At the ML-r²SCAN level, a dilute Ni solute in Ga (space group Fm-3m) shows a heat of solution ΔH_sol from the pure element of -0.33 eV.